Learned estimates of DFT results for materials that may not exist (not first-principles results):

We ran ML-DFT-r2SCAN on the (100) surface of Ba2Sr12Mg9Ge in Pmmn and found that its isotropic surface stress f (tensile positive) is 0.27 N/m.
When a (0001) slab of trigonal BaSiSeO6 in P312 is calculated with ML-DFT-r2SCAN, the isotropic surface stress f (tensile positive) is -0.56 N/m.
We ran ML-DFT-r2SCAN on a (2 0 1) slab of tetragonal Ca-Ni-Au compound Ca2Ni2Au in P4/mbm and found that its isotropic surface stress f (tensile positive) is 0.81 N/m.
We ran ML-r2SCAN+rVV10 on a (1 1 0) slab of tetragonal lanthanum titanium oxide (La3TiO) in P4/mmm and found that its isotropic surface stress f (tensile positive) is 0.95 N/m.
We ran ML-DFT-r2SCAN on a (5 1 0) slab of monoclinic Co-Zn compound Co3Zn7 in C2/m and found that its isotropic surface stress f (tensile positive) is 2.36 N/m.
We ran ML-r2SCAN+rVV10 on a (10-14) slab of rhombohedral Ti-Ta compound Ti2Ta3 in R-3m and found that its isotropic surface stress f (tensile positive) is 2.11 N/m.
When a (1 1 0) slab of tetragonal titanium cobalt silicide (TiCo2Si2) in I4/mmm is calculated with ML-DFT-r2SCAN, the isotropic surface stress f (tensile positive) is 1.60 N/m.
We ran ML-DFT-r2SCAN on a (12-31) slab of hexagonal yttrium cobalt arsenide (Y2Co12As7) in P-6 and found that its isotropic surface stress f (tensile positive) is 1.31 N/m.
We ran ML-DFT-r2SCAN on the (213) surface of CaRu2Ag2 in I4/mmm and found that its isotropic surface stress f (tensile positive) is 0.93 N/m.
When a (0001) slab of rhombohedral titanium aluminum carbide (Ti3Al4C6) in R-3m is calculated with ML-DFT-r2SCAN, the isotropic surface stress f (tensile positive) is 2.47 N/m.
When a (1 0 0) slab of orthorhombic bismuth molybdenum oxide (Bi2Mo2O9) in Pbcn is calculated with ML-DFT-r2SCAN, the isotropic surface stress f (tensile positive) is 0.42 N/m.
We ran ML-DFT-r2SCAN on the (010) surface of Y5Ni2In4 in Pbam and found that its isotropic surface stress f (tensile positive) is 0.70 N/m.
We ran ML-DFT-r2SCAN on the (101) surface of Sc5PSe5 in Imma and found that its isotropic surface stress f (tensile positive) is 0.88 N/m.
We ran ML-DFT-r2SCAN on a (0 2 1) slab of orthorhombic hafnium thorium tin phosphide (Hf7ThSn4P4) in Ibam and found that its isotropic surface stress f (tensile positive) is 1.81 N/m.
When the (101) surface of Ag6ZrO4(SO4) in I41/amd is calculated with ML-DFT-r2SCAN, the isotropic surface stress f (tensile positive) is 0.37 N/m.
When the (010) surface of KCuFe2S4 in Cc is calculated with ML-DFT-r2SCAN, the isotropic surface stress f (tensile positive) is 0.03 N/m.
When the (001) surface of CuCr5S8 in I-4m2 is calculated with ML-r2SCAN+rVV10, the isotropic surface stress f (tensile positive) is 0.39 N/m.
We ran ML-r2SCAN+rVV10 on a (2 0 -3) slab of monoclinic IrN2 (iridium pernitride) in C2/m and found that its isotropic surface stress f (tensile positive) is 1.26 N/m.
We ran ML-DFT-r2SCAN on the (110) surface of Bi2MgO6 in P42/mnm and found that its isotropic surface stress f (tensile positive) is 0.80 N/m.
We ran ML-DFT-r2SCAN on a (1 1 0) slab of tetragonal Pd-Ga compound PdGa5 in I4/mcm and found that its isotropic surface stress f (tensile positive) is 0.63 N/m.
When a (1 0 0) slab of orthorhombic silver cadmium gallium selenide (Ag2CdGaSe4) in Pmn2_1 is calculated with ML-r2SCAN+rVV10, the isotropic surface stress f (tensile positive) is 0.40 N/m.
When a (1 0 -2) slab of monoclinic lanthanum hafnium oxide (La2Hf4O11) in C2/c is calculated with ML-DFT-r2SCAN, the isotropic surface stress f (tensile positive) is 1.69 N/m.
We ran ML-r2SCAN+U on the (103) surface of Gd2CoO4 in I4/mmm and found that its isotropic surface stress f (tensile positive) is 0.38 N/m.
We ran ML-DFT-r2SCAN on a (3 3 -1) slab of monoclinic lithium tungsten oxide (LiWO3) in Cc and found that its isotropic surface stress f (tensile positive) is -0.32 N/m.